{"compound": "Ga16Sb15Ge2As31", "space_group": "R3m", "method": "ML-r2SCANh", "density ρ [g/cm³]": 5.29}
{"compound": "FeMg7Sc7V", "space_group": "P4mm, no. 99", "method": "ML-r²SCAN", "worst-axis ρ0λ [×10⁻¹⁶ Ω m²]": 59}
{"compound": "CrFe3Nb8Si8", "space_group": "P4/mnc, no. 128", "method": "ML-r²SCAN", "ρ × λ (best axis) [×10⁻¹⁶ Ω m²]": 26.1}
{"compound": "K3O6Ru2", "space_group": "R3, no. 146", "method": "ML-r2SCAN shifted to the HSE06 gap", "index of refraction at 589 nm for light polarized perpendicular to the c-axis": 2.50}
{"compound": "GeInV4", "space_group": "Cmcm, no. 63", "method": "ML-r²SCAN", "density of states at the Fermi energy [per eV per atom]": 0.592}
{"compound": "GaHS2", "space_group": "Pca21, no. 29", "system": "at 300 K", "method": "ML-r2SCAN+rVV10", "median τ of heat-carrying phonons [ps]": 18.4}
{"compound": "As6Be2Sn", "space_group": "C2/m, no. 12", "method": "ML-r2SCAN with spin–orbit coupling", "SOC-induced valence-band spin splitting [meV]": 0.00}
{"compound": "BBaO4Y", "space_group": "P-6m2, no. 187", "method": "ML-r²SCAN", "cohesion energy [eV atom⁻¹]": 6.63}
{"compound": "hexagonal Pt2Si3(10-10)/tetragonal ZrO2(001) stack", "method": "ML-r2SCAN+rVV10", "interface dipole Δ [eV]": 0.62}
{"compound": "I4/mmm K2HgO2(001) on I4/m Nb5Se4(100)", "method": "ML-r2SCAN+rVV10", "smallest cross-interface atomic separation [Å]": 2.72}
{"compound": "AgSnSr", "space_group": "Imm2, no. 44", "method": "ML-r²SCAN", "average volume per atom [Å³/atom]": 27.1}
{"compound": "GaMg2O6P", "space_group": "C2/c, no. 15", "method": "ML-r²SCAN", "second-order elastic constant C33 [GPa]": 313}
{"compound": "Ca2FH3", "space_group": "P-3m1, no. 164", "method": "ML-r²SCAN", "hole polaron binding energy [meV]": 145}
{"compound": "Ag4In2La", "space_group": "Cm, no. 8", "method": "ML-r²SCAN", "average speed of sound [km s⁻¹]": 1.75}
{"compound": "ZrNbMo2", "space_group": "Fm-3m", "method": "ML-r²SCAN", "lowest-energy plasmon [eV]": 10.8}
{"compound": "AlGaP2", "space_group": "R3m, no. 160", "system": "Si on the Al site (Si_Al), in the growth that favours it most", "method": "ML-r2SCAN with HSE06 band edges", "remark": "further charges may be stable", "defect formation energy at the valence band maximum (q = 0) [eV]": 1.14}